crystal & symmetry & case & functional & remark & result \\
\hline
C10H17N3O5S & P21 & - & ML-r²SCAN+rVV10 & - & average electron effective mass 8.5 m_e \\
Zr$_{2}$Ga/Ge (110) & - & - & ML-r²SCAN with HSE06 band edges & this method failed a lab check & Schottky barrier Φ$_{n}$ 0.51 eV \\
PtAuBi & F$\bar{4}$3m & - & ML-r²SCAN & - & predicted VBM–CBM gap 0.00 eV \\
amorphous tellurium barium zirconium oxide (Ba/(Te+Ba+Zr) = 0.29, Zr/(Te+Ba+Zr) = 0.15) & - & - & ML-r²SCAN with HSE06's shift & a learned potential made the glass; this method failed a lab check & predicted Tauc band gap 3.84 eV \\
Pa$_{7}$Sn$_{3}$Ge$_{7}$SbTe$_{9}$ & P$\bar{4}$m2 & - & ML-r²SCAN & - & electron-phonon resistivity at 300 K 45.5 μΩ cm \\
HoGaO3 & Pnma & - & ML-r²SCAN+U & without LO-TO splitting & highest Γ-point phonon frequency 680 1/cm \\
P63/mmc PdTe(10-10) on I-42d CuPN2(100) & - & - & ML-r²SCAN+rVV10 with HSE06 band edges & this method failed a lab check & Schottky barrier Φ$_{n}$ 2.23 eV \\
Co3Ca on amorphous HfO2 with 7 O/nm² between them & - & - & ML-r²SCAN & a learned potential made the glass; this method failed a lab check & WF_eff 3.73 eV \\
AuAsO4 & C2/c & F on O's site & ML-r²SCAN with HSE06 band edges & further charges may be stable & acceptor ionization energy (-/0) 2.90 eV \\
Ba2GeO4 & I4/mmm & - & ML-HSE & - & electronic dielectric constant 3.91 \\
junction between Ca$_{0.5}$Pb$_{0.5}$Sn$_{0.75}$Ti$_{0.25}$O$_{3}$ and SrZr$_{0.75}$Ti$_{0.25}$O$_{3}$ on AgTaO$_{3}$(001) & - & - & an ML model of a dielectric-dependent hybrid + spin-orbit coupling & this method failed a lab check & VBM of Ca$_{0.5}$Pb$_{0.5}$Sn$_{0.75}$Ti$_{0.25}$O$_{3}$ relative to SrZr$_{0.75}$Ti$_{0.25}$O$_{3}$ 1.26 eV \\
amorphous SiLaON (38 at.% Si, 3.8 at.% La, 11.7 at.% O and 46.6 at.% N) & - & - & ML-r²SCAN with HSE06's shift & a learned potential made the glass; this method failed a lab check & predicted Tauc band gap 4.58 eV \\
monoclinic Ga$_{2}$S$_{3}$ (010) contacted by face-centered cubic Au (100) & - & - & ML-r²SCAN+rVV10 with HSE06 band edges & this method failed a lab check & Schottky barrier Φ$_{n}$ 1.61 eV \\
GeSbS & C2/m & Sb vacancy & ML-DD-RSH-CAM & further charges may be stable & acceptor ionization energy (-/0) 0.30 eV \\
Hf$_{9}$Sc$_{3}$CrRu$_{6}$W & P4mm & - & ML-r²SCAN & - & predicted VBM–CBM gap 0.00 eV \\
Y3Cu3Sb4 & I-43d & O on Sb's site & ML-r²SCAN with HSE06 band edges & further charges may be stable & (0/+) donor level above the valence band 0.33 eV \\
a-Si$_{0.8}$Al$_{0.2}$O$_{1.38}$N$_{0.35}$ in contact with GaSb & - & - & ML-r²SCAN with hybrid band edges & a learned potential made the glass; this method failed a lab check & CBM of Si$_{0.8}$Al$_{0.2}$O$_{1.38}$N$_{0.35}$ relative to GaSb 3.48 eV \\
Ti$_{2}$AlC/AlAs (110) & - & - & ML-r²SCAN & - & γ$_{int}$ 0.46 J/m2 \\
Mg$_{4}$Au$_{5}$Pt & P4/mmm & - & ML-r²SCAN & - & free-carrier plasma frequency 6.93 eV \\
Ba2ScTaSi2O10 & P-1 & - & ML-HSE & without LO-TO splitting & highest Γ-point phonon frequency 1021 1/cm \\
Pd5Zn2P & Pbam & neutral P vacancy, P-rich & ML-r²SCAN & - & formation energy E$_{f}$ 1.74 eV \\
junction between β-Al$_{0.75}$In$_{0.5}$Ga$_{0.75}$O$_{3}$ and β-AlIn$_{0.25}$Ga$_{0.75}$O$_{3}$ on β-Al$_{0.5}$Ga$_{1.5}$O$_{3}$(010) & - & - & an ML model of a dielectric-dependent hybrid + spin-orbit coupling & this method failed a lab check & VBM of β-Al$_{0.75}$In$_{0.5}$Ga$_{0.75}$O$_{3}$ relative to β-AlIn$_{0.25}$Ga$_{0.75}$O$_{3}$ 0.15 eV \\
Sr$_{12}$Ca$_{2}$LaInAg$_{2}$ & P4/mmm & - & ML-r²SCAN & - & ΔE$_{f}$ -0.10 eV/atom \\
I4/mmm In(110) on 4H SiC(10-10) & - & - & ML-r²SCAN+rVV10 & this method failed a lab check & work of separation 2.21 J/m2 \\
two-layer Nb$_{3}$RhSe$_{8}$ slab & - & - & ML-r²SCAN+rVV10 & this method failed a lab check & work of separation 0.356 J/m2 \\
YTiIr & P4/nmm & - & ML-r²SCAN & - & ΔE$_{f}$ -0.78 eV/atom \\
Ba$_{3}$Li$_{4}$Mg$_{8}$Si$_{2}$Se$_{17}$ & Pm & barium-on-magnesium antisite (Ba$_{Mg}$), in the growth that favours it most & ML-r²SCAN+rVV10 with HSE06 band edges & further charges may be stable & formation energy with the Fermi level at midgap 1.33 eV \\
amorphous Al37Ti33Si30 oxynitride with 30% N & - & - & ML-r²SCAN & a learned potential made the glass & static dielectric constant ε$_{0}$ 12.6 \\
CaULiS$_{3}$ & Cmcm & - & ML-HSE & - & predicted VBM–CBM gap 0.74 eV \\
hexagonal Li$_{3}$P (0001) contacted by 3C-Ag (100) & - & - & ML-r²SCAN+rVV10 with HSE06 band edges & this method failed a lab check & Schottky barrier Φ$_{n}$ 0.18 eV \\
CsAsP2O8 & No. 147 & missing O atom, defect formation energy minimized over growth conditions & ML-r²SCAN with HSE06 band edges & further charges may be stable & formation energy with the Fermi level at midgap 2.20 eV \\
Zn$_{3}$Pd$_{2}$Pt$_{2}$O$_{9}$ & P2/m & - & ML-r²SCAN & - & shear modulus G 46.5 GPa \\